Output of a DFT surrogate

SnVF$_{6}$ (R-3, #148) by ML-r2SCAN+U (remark: without LO-TO splitting) → highest zone-center phonon 568 cm⁻¹
TiCu$_{2}$Al in contact with Ge(111) by ML-DFT (r2SCAN) → interface energy 0.76 J/m²
Cs$_{2}$Rh$_{2}$Pt$_{2}$GeHfAs$_{2}$ (C2, #5) by ML-DFT (PBEsol) → predicted band gap 0.00 eV
Zn$_{0.125}$Cd$_{0.875}$Se$_{0.875}$Te$_{0.125}$–GaSb$_{0.8125}$As$_{0.1875}$ heterointerface, pseudomorphic on GaSb(001) by ML-HSE06+SOC (remark: this method failed a lab check) → electron barrier from the first layer into the second 0.30 eV